# Neural-network predictions for known or invented materials (not calculations)

ML-r²SCAN+rVV10 gives the EuTa2S6 (1 0 0) surface (Pbcn) (from the bulk band edges) an ionization energy of 4.31 eV.

ML-r²SCAN+U predicts that the Ba2FeO4 (0 2 1) surface (P21/c) (from the bulk band edges) has an ionization energy of 4.45 eV.

ML-HSE06 hybrid DFT gives the ordered Mg0.2Cd0.8O (1 1 2) surface (I-4) (from the bulk band edges) an ionization energy of 6.57 eV.

ML-r2SCAN meta-GGA gives the MgCd2S3 (1 0 0) surface (Cmc21) (from the bulk band edges) an ionization energy of 6.65 eV.

ML-r2SCAN meta-GGA predicts that the (101) surface of MgSiSb2 (I-42d) (from the bulk band edges) has an ionization energy of 4.46 eV.

ML-r2SCAN meta-GGA predicts that the (10-11) surface of ScSbO3 (R3m) (from the bulk band edges) has an ionization energy of 6.05 eV.

ML-HSE06 hybrid DFT predicts that the (100) surface of Ba2V2O7 (P-1) (from the bulk band edges) has an ionization energy of 7.80 eV.

ML-HSE06 hybrid DFT predicts that the (100) surface of CuTaPS5 (P-1) (from the bulk band edges) has an ionization energy of 5.92 eV.